Estimated by a model fitted to DFT

formula	space group	case	method	remark	result
monoclinic HfO2	P21/c	As on O's site next to Ti on Hf's site	estimated HSE06	shallow levels aren't counted	transition level above valence band (-2/-3) 5.67 eV
alpha-quartz GeO2	P3121	Mg atom occupying a Ge site beside Hf substituting for Ge	estimated HSE06	shallow levels aren't counted	ε(-1/-2) − E_V 3.2 eV
silicon	-	Al on the Si sublattice next to a vacant Si site	ML-estimated HSE06	shallow levels aren't counted	+1/0 ionization level above the VBM 0.21 eV
wurtzite AlN	-	one Be atom in place of a host Al atom in the first coordination shell of Sn occupying one Al site	ML-HSE06	shallow levels aren't counted	0/-2 level, VBM-referenced 4.96 eV
c-In2O3	-	Zr-on-In substitution adjacent to S at a site normally held by O	ML-predicted HSE06	shallow levels aren't counted	transition level above valence band (+5/+3) 0.56 eV
Si2N2O	Cmc21	Ga_Si-Te_N pair	ML-HSE06	shallow levels aren't counted	ε(0/-2) − E_V 5.69 eV
β-Ga2O3	-	extra Li atom between lattice sites and Ta at a site normally held by Ga on neighbouring sites	ML-predicted HSE06	shallow levels aren't counted	transition level above valence band (+3/+2) 2.97 eV
α-Al2O3	-	nearest-neighbor pair of a lithium interstitial and sulfur in place of one oxygen atom	ML-predicted HSE06	shallow levels aren't counted	thermodynamic charge transition level (+5/+3) from the valence band 0.21 eV
zinc-blende SiGe	F-43m	first-neighbour pair formed by a single Ge vacancy and an extra Mn atom between lattice sites, an ordered alloy	estimated HSE06	shallow levels aren't counted	0/-1 ionization level above the VBM 0.48 eV
zinc-blende ZnSe	-	C on Zn's site next to a vacancy of Zn	surrogate HSE06	shallow levels aren't counted	transition level above valence band (0/-2) 2.03 eV
monoclinic ZrO2	-	K interstitial beside Y substituting for Zr	estimated HSE06	shallow levels aren't counted	E(+1/0) − E_VBM 0.35 eV
α-quartz SiO2	P3221	interstitial C next to interstitial vanadium (V, which isn't a vacancy)	ML-predicted DFT-HSE06	shallow levels aren't counted	trap level E$_{t}$ − E$_{v}$ (0/1−) 5.62 eV
rutile TiO2	-	complex of Ga substituting for Ti and Si replacing a Ti atom	ML-HSE06	shallow levels aren't counted	thermodynamic 0/-1 level above the valence band 0.46 eV
cubic BAs	F-43m	C on As's site next to interstitial Ni	ML-predicted HSE06	shallow levels aren't counted	transition level above valence band (0/-1) 0.13 eV
germanium	-	Mn interstitial beside Al at a Ge site	ML-predicted HSE06	shallow levels aren't counted	+1/0 charge-state transition energy above the VBM 0.53 eV
cubic Y2O3	Ia-3	As on the O sublattice paired with Mo substituting for Y at nearest-neighbour distance	ML-predicted HSE06	shallow levels aren't counted	position of the -1/-2 level above the VBM 5.22 eV
h-BN	P63/mmc	interstitial Fe immediately neighbouring Zr occupying one B site	ML-predicted HSE06	shallow levels aren't counted	transition level above valence band (+3/+2) 0.23 eV
rhombohedral perovskite LaAlO3	-	nearest-neighbour pair of N on the O sublattice and a single Na atom replacing La	surrogate HSE06	shallow levels aren't counted	energy of the +5/+4 transition above the valence band top 0.07 eV
Hf0.5Zr0.5O2 in hafnia's polar orthorhombic form, with Hf and Zr in alternate (001) planes	-	nearest-neighbor pair of a V_Zr vacancy and potassium replacing a hafnium atom	ML-HSE06	shallow levels aren't counted	0/-1 level, VBM-referenced 1.17 eV
hexagonal La2O3	P-3m1	Ag_La-C_O complex	ML-HSE06	shallow levels aren't counted	0/-2 ionization level above the VBM 3.49 eV
beta-Si3N4	-	Ba_Si substitution beside Al in place of one Si atom	ML-HSE06	shallow levels aren't counted	transition level above valence band (-1/-2) 2.39 eV
3C-SiC	F-43m	complex of substitutional Co on the C site and one N atom in place of a host C atom at nearest-neighbour separation	ML-HSE06	shallow levels aren't counted	transition level above valence band (+3/+2) 0.08 eV
zincite (ZnO)	-	H_i-N_i pair	surrogate HSE06	shallow levels aren't counted	ε(+2/+1) above the valence band maximum 0.34 eV
diamond	-	Zn atom occupying a C site paired with interstitial H	ML-estimated HSE06	shallow levels aren't counted	transition level for +1/0 relative to the VBM 0.71 eV